# Surrogate-model predictions for possibly hypothetical materials (not calculations)

Ca3Fe6Al2 in Im-3m by ML-r²SCAN => plasma energy 2.56 eV
MgFeTe in F-43m by ML-r²SCAN => plasma energy 1.77 eV
BaPd3Pt9 in C2/m by ML-r²SCAN => plasma energy 3.27 eV
ordered NiIn0.2Al0.8 in P4/mmm by ML-r²SCAN => plasma energy 6.49 eV
ZnTb5S4 in I4/m by ML-r²SCAN => plasma energy 2.98 eV
Rh4CoAl4Sc3 in Pnma by an ML model of the bands' velocities (r2SCAN, with PBEsol's spin-orbit correction) => Drude plasma frequency calculated with r2SCAN 2.70 eV
Zn2Pt2ScSr in P-3m1 by ML-r²SCAN => plasma energy 4.64 eV
RhPtPd3Cu4Sc6 in C2/m by ML-r²SCAN => plasma energy 3.59 eV
VNb3Po4 in Pmmm by ML-r²SCAN => plasma energy 1.86 eV
CaSc4Si2Sn3PdPt8 in P4/mmm by ML-r²SCAN => plasma energy 3.61 eV
Sn3Sc16Se11 in R-3m by ML-r2SCAN+rVV10 => plasma energy 2.31 eV
RhNiAs4 in P21/c by ML-r²SCAN => plasma energy 2.92 eV
Sr4In2BAu2C in P21/m by ML-r²SCAN => plasma energy 2.81 eV
GaZn3Sr in I-4m2 by ML-r2SCAN, from the Fermi surface => directionally averaged Drude plasma energy 5.90 eV
Fe2CrV7Ge2 in Fm-3m by ML-r²SCAN => plasma energy 2.22 eV
In4IrRh in P4/mmm by ML-r²SCAN => plasma energy 6.10 eV